Estimated by a model fitted to DFT

* BaCl2(100)/BaSe(100): estimated r²SCAN+rVV10 separation work 0.49 J/m²